# ML estimates

Within ML-r²SCAN, LiOs3C2 (space group P6_3/mmc, #194) is found to have an estimated band gap of 0.00 eV. The (10-10) surface of CaCd2 (space group P6/mmm) was studied in ML-r²SCAN, where its surface energy equals 0.89 J/m². ordered Mg0.8Cd0.2Te0.2Se0.8 (space group Imm2, #44) was studied in ML-r2SCAN+rVV10, where its hole mass equals 0.89 m_e. Within ML-r²SCAN, VIr2Zn2 (space group Cmmm, #65) is found to have a shear modulus of 90 GPa.